Surrogate-model predictions for real and hypothetical materials (not calculations)

We ran ML-DFT-r2SCAN on NaHfF6 (space group P-1, triclinic) and found that its ratio of bulk modulus to shear modulus is 1.73.
We ran ML-DFT-r2SCAN on DyIn4Pd16S3 (space group C2, monoclinic) and found that its ratio of bulk modulus to shear modulus is 3.50.
We ran ML-DFT-r2SCAN on SrPt2AuO6 (space group Cmmm) and found that its ratio of bulk modulus to shear modulus is 3.57.
When ScHf3Ti4 (space group Pmmm) is calculated with ML-DFT-r2SCAN, the ratio of bulk modulus to shear modulus is 1.92.
When Ca2Pd2Sb4P5 (space group I4/mmm, tetragonal) is calculated with ML-DFT-r2SCAN, the ratio of bulk modulus to shear modulus is 2.62.
We ran ML-DFT-r2SCAN on Y3Ni8Te (space group R-3m, rhombohedral) and found that its ratio of bulk modulus to shear modulus is 2.70.
We ran ML-DFT-r2SCAN on Mg3Zn8Fe2Ge4 (space group Immm, orthorhombic) and found that its ratio of bulk modulus to shear modulus is 2.05.
We ran ML-DFT-r2SCAN on La2Sc11Ga15Ni4Ir4 (space group P2) and found that its ratio of bulk modulus to shear modulus is 1.83.
When Sn2MnZrO5 (space group Cmc2_1, orthorhombic) is calculated with ML-r2SCAN+rVV10, the ratio of bulk modulus to shear modulus is 1.86.
When Sc4AsTe3 (space group P63/mmc) is calculated with ML-r2SCAN+rVV10, the ratio of bulk modulus to shear modulus is 1.65.
When Ti2PdN (space group Pmmn, orthorhombic) is calculated with ML-DFT-r2SCAN, the ratio of bulk modulus to shear modulus is 2.56.
When Si2SnGe6O18 (space group Pmm2, orthorhombic) is calculated with ML-DFT-r2SCAN, the ratio of bulk modulus to shear modulus is 1.77.
When Co6NBi (space group R-3, rhombohedral) is calculated with ML-DFT-r2SCAN, the ratio of bulk modulus to shear modulus is 2.68.
We ran ML-DFT-r2SCAN on WMoO5 (space group Pc, monoclinic) and found that its ratio of bulk modulus to shear modulus is 1.78.
When CaLaVGe2 (space group C2/m) is calculated with ML-DFT-r2SCAN, the ratio of bulk modulus to shear modulus is 1.50.
We ran ML-DFT-r2SCAN on C3H9ClN2O2 (space group P2_1, monoclinic) and found that its ratio of bulk modulus to shear modulus is 2.52.
We ran ML-DFT-r2SCAN on V3Cr2Ru (space group P4/mmm, tetragonal) and found that its ratio of bulk modulus to shear modulus is 1.79.
We ran ML-DFT-r2SCAN on TaPtMg (space group P6_3/mmc, hexagonal) and found that its ratio of bulk modulus to shear modulus is 2.74.
We ran ML-DFT-r2SCAN on CeHgB2 (space group Pnma, orthorhombic) and found that its ratio of bulk modulus to shear modulus is 1.53.
We ran ML-r2SCAN+rVV10 on La10Sc2As9N3 (space group R3m, rhombohedral) and found that its ratio of bulk modulus to shear modulus is 1.92.
We ran ML-DFT-r2SCAN on Hf2V2Rh (space group I4/mmm, tetragonal) and found that its ratio of bulk modulus to shear modulus is 2.23.
When C10H6CdF10O6 (space group C2/c, monoclinic) is calculated with ML-r2SCAN+rVV10, the ratio of bulk modulus to shear modulus is 2.19.
When Sr4ZnSnRh (space group C2/m, monoclinic) is calculated with ML-DFT-r2SCAN, the ratio of bulk modulus to shear modulus is 2.03.
We ran ML-DFT-r2SCAN on HfTiW2Ba3 (space group Cm, monoclinic) and found that its ratio of bulk modulus to shear modulus is 2.03.